Estimates for ideal, clean interfaces

Sc₅Ge₃(101̄0)/PtAl(100) junction / ML-r2SCAN+rVV10 / work of separation 3.2 J/m²
K₂PdCl₄(111)/RbAlF₄(100) junction / ML-r2SCAN+rVV10 / work of separation 0.36 J/m²
Fm-3m Li2Se(110) on P4/mmm K2PtCl4(201) / ML-r2SCAN+rVV10 / work of separation 0.23 J/m²
K₂Se₃(110)/PbS(111) junction / ML-r2SCAN+rVV10 / work of separation 0.53 J/m²